Estimates, from a fitted model

# ML-estimated unit-cell parameter a [Å]; ML-estimated modulus of rigidity [GPa]; ML-estimated Debye θ [K]; ML-estimated volume per atom [Å^3]
Pm-3m ErP3Ru, 5.079 76 403 16.51
P4/nmm TiBa2O3F2, 4.200 33 321 16.10
Fd-3m Cr3Cu3C, 11.75 80 428 11.21
niobium nickel germanide (Nb2Ni3Ge) (P63/mmc), 5.441 100 387 13.41
R-3m InHCl, 5.452 7.0 153 21.9
P63/mmc HLaSe, 4.255 45 311 20.1
Fm-3m InAsO4, 6.75 48 406 12.64
intermetallic AuGdPd (P-62m), 5.761 32 189 20.0